Task: estimate the ML-r²SCAN+U result for Na2CoF5 (No. 15).
Answer: distance to the next valence band of its spin 0.010 eV

Q: What does ML-r2SCAN give for ordered Ba0.5Sr0.5ZnIn (No. 164)?
A: The unscreened plasma energy of free electrons is 3.23 eV.